Machine-learning estimates, not calculations

[ML-r2SCAN+rVV10] Pnma SnSe(100) on Fm-3m BaF2(110): W_sep = 0.29 J m⁻²
[ML-r2SCAN+rVV10] ZnAl2Se4(001) grown on Sr3Sn2O7(100): W_sep = 1.1 J m⁻²
[ML-r2SCAN+rVV10] Pnma Ni3B(011) on P21/c NdPO4(010) (remark: this method failed a lab check: work of separation): W_sep = 1.15 J m⁻²
[ML-r2SCAN+rVV10] Nb3Si2(100) grown on RuSi(100) (remark: this method failed a lab check: work of separation): W_sep = 4.35 J m⁻²